Machine-learning estimates, not calculations

According to ML-r2SCAN+rVV10, the D03 Fe₃Si(100)/B2 VTc(110) interface has a W_sep of 4.68 J m-2.

According to ML-r2SCAN+rVV10, the tetragonal Pd₄Se(100)/cubic BeSe(110) interface (remark: this method failed a lab check: work of separation) has a W_sep of 1.47 J m-2.

According to ML-r2SCAN+rVV10, R-3m PtCoO2(0001) on I41/amd TiO2(101) (remark: this method failed a lab check: work of separation) has a W_sep of 2.43 J m-2.

According to ML-r2SCAN+rVV10, the orthorhombic PbBr₂(001)/rhombohedral MgB₉N(0001) interface has a W_sep of 0.63 J m-2.

At the ML-r2SCAN+rVV10 level, the rhombohedral Al₂O₃(011̄2)/rhombohedral ScBO₃(101̄4) interface shows a W_sep of 1.68 J m-2.

According to ML-r2SCAN+rVV10, the rhombohedral MoS₂(0001)/defect chalcopyrite ZnAl₂Se₄(100) interface has a W_sep of 0.16 J m-2.

According to ML-r2SCAN+rVV10, the tetragonal TiAlN₂(001) [rock salt (100)]/L10 NbIr(101) interface has a W_sep of 3.67 J m-2.

According to ML-r2SCAN+rVV10, the orthorhombic Ag₃Sn(001)/orthorhombic Ru₅Si₃(100) interface has a W_sep of 2.75 J m-2.

According to ML-r2SCAN+rVV10, the cementite-type Cr₃C(001)/trigonal Ni₂In₃(101̄0) interface has a W_sep of 3.83 J m-2.

At the ML-r2SCAN+rVV10 level, the trigonal MgI₂(0001)/orthorhombic RuGa₂(010) interface shows a W_sep of 0.29 J m-2.

At the ML-r2SCAN+rVV10 level, Cu(001) in contact with SnO2-ended BaSnO₃(001) (cubic perovskite type) (remark: this method failed a lab check: a work of adhesion's change between two substrates) shows a W_sep of 1.66 J m-2.

According to ML-r2SCAN+rVV10, the rhombohedral HgIn(101̄4)/orthorhombic SrH₂(001) interface (remark: this method failed a lab check: work of separation) has a W_sep of 0.84 J m-2.

At the ML-r2SCAN+rVV10 level, Pm-3m YPt3(110) on P4/nmm Bi2OS2(001) (remark: this method failed a lab check: work of separation) shows a W_sep of 1.84 J m-2.

At the ML-r2SCAN+rVV10 level, the MAX-phase Ti₂GaN(101̄0)/tetragonal MgF₂(100) interface (remark: this method failed a lab check: work of separation) shows a W_sep of 0.81 J m-2.

At the ML-r2SCAN+rVV10 level, the rhombohedral PdCoO₂(011̄2)/hexagonal Ho(0001) interface shows a W_sep of 4.28 J m-2.

At the ML-r2SCAN+rVV10 level, Fm-3m Ni(111) on Cmcm TaB(001) shows a W_sep of 4.54 J m-2.

According to ML-r2SCAN+rVV10, the rutile IrO₂(110)/cubic BaS(100) interface (remark: this method failed a lab check: work of separation) has a W_sep of 1.19 J m-2.

According to ML-r2SCAN+rVV10, the rhombohedral Bi₂Te₃(0001)/tetragonal BiOF(001) interface has a W_sep of 0.28 J m-2.

According to ML-r2SCAN+rVV10, the tetragonal Nb₃B₂(110)/bcc Nb(110) interface has a W_sep of 5.44 J m-2.

According to ML-r2SCAN+rVV10, the hexagonal Tc(0001)/hexagonal Ru₂B₃(101̄1) interface has a W_sep of 4.9 J m-2.

According to ML-r2SCAN+rVV10, the tetragonal TaP(101)/B2 HoRh(110) interface has a W_sep of 3.35 J m-2.

According to ML-r2SCAN+rVV10, the rutile RuO₂(100)/cubic Xe(100) interface (remark: this method failed a lab check: work of separation) has a W_sep of 0.21 J m-2.

According to ML-r2SCAN+rVV10, the 1T-PtTe₂(0001)/rhombohedral NiS(022̄1) interface has a W_sep of 0.7 J m-2.

At the ML-r2SCAN+rVV10 level, Pm-3m YZn(111) on I4/mmm Sr4P2O(110) (remark: this method failed a lab check: work of separation) shows a W_sep of 1.32 J m-2.

According to ML-r2SCAN+rVV10, the orthorhombic Y₃Ge₄(001)/cubic LuPd(110) interface has a W_sep of 2.05 J m-2.

At the ML-r2SCAN+rVV10 level, the tetragonal CoPt(001)/tetragonal BaS₃(101) interface (remark: this method failed a lab check: work of separation) shows a W_sep of 3 J m-2.

According to ML-r2SCAN+rVV10, the cubic LaH₂(110)/cubic NaCl(100) interface (remark: this method failed a lab check: work of separation) has a W_sep of 0.53 J m-2.

According to ML-r2SCAN+rVV10, the WC-type MoP(0001)/perovskite YScO₃(110) interface (remark: this method failed a lab check: work of separation) has a W_sep of 1.84 J m-2.

At the ML-r2SCAN+rVV10 level, Fm-3m KF(100) on Cmcm Al2TiO5(010) shows a W_sep of 0.9 J m-2.

At the ML-r2SCAN+rVV10 level, Ru(0001) in contact with SnO₂(100) (rutile type) (remark: this method failed a lab check: a work of adhesion's change between two substrates) shows a W_sep of 2 J m-2.

At the ML-r2SCAN+rVV10 level, the cubic ScB₁₂(110)/hexagonal Cd(101̄1) interface shows a W_sep of 2.05 J m-2.

According to ML-r2SCAN+rVV10, the spinel ZnAl₂S₄(100)/cubic KCl(100) interface has a W_sep of 0.21 J m-2.